Estimates, from a fitted model

ML-estimated volume per atom [Å³]
MgBaSe2, 28.7
tetragonal Sr2Fe2Se2SF2 (No. 139), 18.94
Ag2Te2CS2O3F3, 17.78
NiGeSe, 16.24
monoclinic Hg3AlAsS3 (No. 14), 24.1
Sn5Ni3, 18.62
BaHfGe3O9, 15.14
PH5AuC5IO (Fdd2), 14.54